| Compound | Symmetry | Method | Bulk over shear modulus |
|---|---|---|---|
| trigonal SrZnCoF6 | P-31c, #163 | ML-r²SCAN+U | 2.84 |
| orthorhombic Ti3Mn3Zn6C2 | Fdd2, #43 | ML-r2SCAN | 1.55 |